ML estimates for real and hypothetical materials (not simulated directly).

With ML-r2SCAN, we obtain for the ScIr–InGaAs2(110) interface an interface energy per unit area of 0.44 J/m2. With ML-r2SCAN, we obtain for the ScPd3–germanium(110) interface an interface energy per unit area of 0.25 J/m2. Calculations on ScSn2 on ZnS(110) with ML-r2SCAN yield an interface energy per unit area of -0.42 J/m2. Calculations on Pt3Pb on AlAs(001) with ML-r2SCAN yield an interface energy per unit area of -0.73 J/m2. Calculations on Sb on AlSb(110) with ML-r2SCAN yield an interface energy per unit area of 0.58 J/m2. Calculations on NiZn on diamond(111) with ML-r2SCAN yield an interface energy per unit area of 3.54 J/m2. Calculations on the erbium dihydride–germanium(100) interface with ML-r2SCAN yield an interface energy per unit area of 0.38 J/m2. Calculations on the AuIn2–silicon(110) interface, with segregated W with ML-r2SCAN yield an interface energy per unit area of 1.18 J/m2. With ML-r2SCAN, we obtain for the VPd2–6H-SiC(0001) interface an interface energy per unit area of 1.11 J/m2. With ML-r2SCAN, we obtain for the Er3Si5–diamond(100) interface an interface energy per unit area of 3.60 J/m2. With ML-r2SCAN, we obtain for the yttrium dodecaboride–O-terminated diamond(110) interface an interface energy per unit area of -3.16 J/m2. With ML-r2SCAN, we obtain for the copper disulfide–gallium arsenide (100) interface an interface energy per unit area of -0.01 J/m2. With ML-r2SCAN, we obtain for the ScPd–Ga2AsSb(001) interface an interface energy per unit area of 0.05 J/m2. With ML-r2SCAN, we obtain for the NiZn–O-terminated diamond(100) interface an interface energy per unit area of -1.86 J/m2. With ML-r2SCAN, we obtain for YGa2 on N-terminated diamond(001) an interface energy per unit area of 2.19 J/m2. Calculations on the strontium–gallium nitride (10-10) interface with ML-r2SCAN yield an interface energy per unit area of 0.22 J/m2. With ML-r2SCAN, we obtain for the MoPt2Si3–zinc oxide (000-1) interface an interface energy per unit area of -0.84 J/m2. Calculations on ScPd on AlGaN2(000-1) with ML-r2SCAN yield an interface energy per unit area of 0.22 J/m2. Calculations on the ZrRu2–cadmium sulfide (10-10) interface with ML-r2SCAN yield an interface energy per unit area of 0.02 J/m2. With ML-r2SCAN, we obtain for the YGa2–cadmium selenide (10-10) interface an interface energy per unit area of -0.45 J/m2. With ML-r2SCAN, we obtain for WSi2 on CdTe(110) an interface energy per unit area of 2.02 J/m2. Calculations on the tantalum diboride–O-terminated diamond(111) interface with ML-r2SCAN yield an interface energy per unit area of -5.10 J/m2. Calculations on ScGa on GaAs(001) with ML-r2SCAN yield an interface energy per unit area of -0.37 J/m2. With ML-r2SCAN, we obtain for the VIr3–c-BN(110) interface an interface energy per unit area of 4.14 J/m2. With ML-r2SCAN, we obtain for the zirconium carbide–zinc sulfide (001) interface an interface energy per unit area of -0.17 J/m2. With ML-r2SCAN, we obtain for the palladium silicide–SiGe(100) interface an interface energy per unit area of 0.96 J/m2. With ML-r2SCAN, we obtain for the VIr3–O-terminated diamond(100) interface an interface energy per unit area of -0.83 J/m2. With ML-r2SCAN, we obtain for RhGe on 4H-SiC(000-1) an interface energy per unit area of 1.40 J/m2. With ML-r2SCAN, we obtain for the TiPdGe–zinc oxide (10-10) interface an interface energy per unit area of -0.58 J/m2. With ML-r2SCAN, we obtain for the lanthanum–c-BN(110) interface an interface energy per unit area of 1.87 J/m2. With ML-r2SCAN, we obtain for LaCo5 on In2AsP(001) an interface energy per unit area of -0.68 J/m2. With ML-r2SCAN, we obtain for LuB2 on Ge(111) an interface energy per unit area of 1.00 J/m2.